The ML-estimated polycrystalline bulk modulus of Ca2ZnSb2 lies near 43.7 gigapascals.
The room-temperature ML-estimated melting temperature of Mg0.4Tm0.001Cr1.599O4 is 1797 K.
Lu0.96Eu0.04PS4: ML-estimated band gap = 3.3 eV
The accepted ML-estimated E_g of Lu0.94Pr0.06PO4 is 8.4 eV.